Calculated results with some random noise added

GaP, V_P–V_Ga center
functional: approximate HSE06
(2-/3-) thermodynamic transition level above the valence band edge: 1.55 eV